Estimates, from a fitted model

# ML-estimated ionization energy [eV]; ML-estimated bandgap [eV]; ML-estimated ΔH_f [eV atom⁻¹]; ML-estimated volume per atom [Å³]
SbTe2H12C6Br3, 6.0 2.25 -0.06 15.19
ZrS0.25Se1.75, 6.3 1.09 -1.54 24.7
H15Ge2N4C5I6, 5.9 2.62 -0.26 17.20
SiH6CNCl3, 7.7 5.86 -0.66 14.65
KSrSb, 3.2 1.24 -0.90 38.0
In1.25Sn0.75N2, 5.3 1.01 -0.01 14.84
AlH5CI3N2, 5.7 2.92 -0.50 20.1
Se0.98O0.02, 5.9 1.92 0.02 27.5
AlP0.83Sb0.17, 5.9 1.85 -0.68 21.8
ZrH6CNF3, 7.9 5.47 -1.40 9.14
Nb3N5, 5.7 1.40 -0.96 10.71